Within ML-DFT (PBEsol), MnNiGe (001) (P4/nmm, no. 129) is found to have a surface energy of 1.54 J/m². Within ML-r2SCAN meta-GGA, Ca11Sb2O14 (001) (P-1, no. 2) is found to have a surface energy of 0.47 J/m². The (21-31) surface of Tm3CoO6 (R-3) was studied in ML-r2SCAN meta-GGA, where its surface energy equals 1.59 J/m². Within ML-r²SCAN+rVV10, B4As3Se (012) (Pm, no. 6) is found to have a surface energy of 1.12 J/m².